# Approximate values from a learned model for materials that may not exist

non-crystalline Ta0.51Y0.33Si0.16O2.09 / ML-r2SCAN (remark: a learned potential made the glass) / predicted band gap (tail states included): 3.92 eV
Pu7CoNiO16 [P21] / ML-r2SCAN+U / E_form: -3.12 eV/atom